Approximate values from a learned model for known or invented materials.

Calculations on La3Si2O8Br in C2/c, #15 with ML-r2SCAN yield a ΘD from the first moment of the phonon DOS of 730 K.

Calculations on a BeCdSn2As4(100) slab in I-4, #82 (from the bulk band edges) with ML-r2SCAN yield a CBM depth below vacuum of 4.46 eV.

Calculations on Na2Li3Fe5O10 in Pna2_1, #33 with ML-r2SCAN+U and HSE06 yield a vibrational part of the static dielectric constant of 6.3.

With ML-r2SCAN, we obtain for MgSrHg2S4 in I-42m a magnitude of dh of 0.03 pC/N.

With ML-r2SCAN+rVV10, we obtain for diindium sulfide in P4/nmm, #129 an ε″ (interband, 1.5 eV) of 17.2.

Calculations on Y3Cu8Bi in R3m, #160 with ML-r2SCAN yield a CIE L* of 80.3.

Calculations on SnPt2Se3 in P4_12_12, #92 with ML-r2SCAN+rVV10 yield a basal-plane hole effective mass of 0.83 m₀.

With ML-r2SCAN with HSE06 band edges, we obtain for Lu_La in La3LuO6 in Cmc2_1, #36 (at the chemical potential limit most favorable to the defect) (remark: further charges may be stable) a formation energy E_f of the defect with charge -1 for a Fermi level at the top of the valence band of 5.60 eV.

With ML-r2SCAN, we obtain for MgMo3Pd3Pt3 in I-4, #82 a R(650 nm) of 63.4 %.

With ML-r2SCAN, we obtain for GeLa6Mg6 in Immm, #71 an rms band velocity at the Fermi level of 2.45 ×10⁵ m/s.

With ML-r2SCAN, we obtain for Sr11Si4O19 in I-4m2, #119 an average LO phonon energy of 45.1 meV.

Calculations on N_O in triclinic magnesium pyrovanadate (at the chemical potential limit most favorable to the defect) with ML-r2SCAN with HSE06 band edges (remark: further charges may be stable) yield a formation energy E_f of the defect with charge +2 for a Fermi level at the top of the valence band of 0.18 eV.

With ML-r2SCAN, we obtain for Zr3AuPt2Zn2In in Amm2, #38 an ε″ (interband, 0.75 eV) of 25.1.

Calculations on Cu2MgSnTe4 in I-42m with ML-r2SCAN+rVV10 yield a vl of 3.70 km s⁻¹.

Calculations on LiCl(100) deposited on Mg2SiO4(010), coincidence cell 2 with ML-r2SCAN+rVV10 with HSE06 band edges yield a conduction band lineup (LiCl measured from Mg2SiO4) of 1.19 eV.

Calculations on Y2Bi4S9 in P-3c1, #165 with ML-r2SCAN+rVV10 yield a basal-plane hole effective mass of 0.65 m₀.